Surrogate-model predictions

Calculations on S on O's site next to Ti on Al's site in sapphire (Al2O3) with estimated HSE06 yield a fixed-charge binding energy (q = -1) of 0.35 eV. Calculations on substitutional As on the O sublattice next to a Hf vacancy in monoclinic HfO2 with estimated HSE06 yield a pair binding energy at total charge -3 of 3.4 eV.